Properties predicted by machine learning for real and hypothetical materials (not calculations).

an ML model of the study of adsorption in HSE06+D4 (starting from r²SCAN's structures) predicts that the (112) surface of Co3Pt4Ga (P4/mmm) has a HSE06+D4 adsorption energy of nitrogen of 0.2 eV.